Estimated by a model fitted to DFT

ML-estimated DFT-HSE06 run on α-alumina [No. 167], Be substitutional on Al neighboring an O vacancy (remark: shallow levels aren't counted) finished: (2+/+) thermodynamic transition level above the valence band edge = 0.41 eV
ML-estimated DFT-HSE06 run on zinc blende gallium arsenide, Cr interstitial defect neighboring a Li interstitial defect finished: E_bind (isolated defects minus complex) for Cr_i^{•} + Li_i^{•} → (Cr_i–Li_i)^{••} = -0.14 eV
ML-estimated DFT-HSE06 run on tetragonal zirconia [No. 137], migration of the La interstitial, +3 charge state finished: migration barrier = 2.44 eV
ML-predicted DFT-HSE06 run on monoclinic hafnium oxide, antisite O on the Hf sublattice neighboring a Sn substitutional on Hf finished: E_bind (isolated defects minus complex) for O_Hf′ + Sn_Hf^{×} → (O_Hf–Sn_Hf)′ = 0.3 eV